formula & space group & theory & E$_{ZPE}$ [meV atom⁻¹] \\
\hline
CaZrIr$_{4}$ & F$\bar{4}$3m, cubic & ML-DFT (r2SCAN) & 25.3 \\
K$_{4}$Ru$_{2}$OBr$_{10}$ & I4/mmm, tetragonal & ML-r2SCAN+rVV10 & 27.1 \\
Sr$_{2}$Ca$_{4}$SbAs$_{3}$ & C2, monoclinic & ML-r2SCAN+rVV10 & 25.3 \\
TlAu$_{3}$S$_{2}$ & Ima2, orthorhombic & ML-DFT (r2SCAN) & 25.0 \\
Mg6In12Hg5Te9S8 & C2/m & ML-DFT (r2SCAN) & 23.3 \\
Li$_{3}$B$_{3}$O$_{5}$(OH)$_{2}$ & R$\bar{3}$, rhombohedral & ML-DFT (r2SCAN) & 139 \\
Rb$_{2}$As$_{3}$ & Fmmm, orthorhombic & ML-r2SCAN+rVV10 & 20.4 \\
Y$_{6}$UO$_{12}$ & R$\bar{3}$, rhombohedral & ML-DFT (r2SCAN) & 60.1 \\
BaGaAsO & P63mc & ML-DFT (r2SCAN) & 36.9 \\
Sr$_{2}$Mg$_{4}$Be$_{3}$O$_{9}$ & Pmmn, orthorhombic & ML-DFT (r2SCAN) & 81 \\
BaIn$_{2}$Se$_{2}$ & R$\bar{3}$m, rhombohedral & ML-DFT (r2SCAN) & 17.0 \\
Ta$_{6}$Co$_{16}$Si$_{7}$ G phase & - & ML-DFT (r2SCAN) & 45.7 \\